SbRh₂Ru in Pmmn, orthorhombic by ML-r²SCAN -> largest spin moment within a sphere 0.7 μB